Properties predicted by machine learning for materials that may not exist (not simulated directly):

an ML model of a dielectric-dependent hybrid+SOC run on β-AlGaO₃/β-Ga₀.₅Al₁.₅O₃ heterojunction, pseudomorphic on β-Ga₂O₃(2̄01) (remark: this method failed a lab check) finished: ΔE_v (β-AlGaO₃ relative to β-Al₁.₅Ga₀.₅O₃) = 0.2 eV